Properties predicted by machine learning for real and hypothetical materials (not calculations).

With ML-HSE06 + SOC, we obtain for the In0.5Al0.5As0.1875P0.8125–ZnS1−xSex (x = 0.625) heterointerface, coherently strained to (001)-oriented GaAs (remark: this method failed a lab check) a barrier height for holes going from In0.5Al0.5As0.1875P0.8125 to ZnS0.375Se0.625 of 0.5 eV.

Calculations on the SnS2 monolayer/Y(10-10) interface with ML-r2SCAN+rVV10 with HSE06 band edges (remark: this method failed a lab check) yield an n-type Schottky barrier height of 0.6 eV.